Machine-learning estimates, not calculations

formula  case  method  result
germanium  Bi–K complex (Bi_Ge–K_i)  ML-estimated HSE06  binding energy (Fermi level in the middle of the gap, energy released on pairing) -0.24 eV
gallium nitride  Nb–K complex (Nb_Ga–K_i)  ML-estimated HSE06  binding energy (neutral defects, energy released on pairing) 0.29 eV